Estimates for ideal, clean interfaces

orthorhombic BaH2 (001)/rhombohedral KErS2 (0001) interface
functional: ML-predicted r2SCAN+rVV10
W_sep: 0.65 J/m²